Output of a DFT surrogate for possibly hypothetical materials:

[ML-r2SCAN meta-GGA] AlHfNbO6 [P42nm]: modulus of elasticity in shear = 115 GPa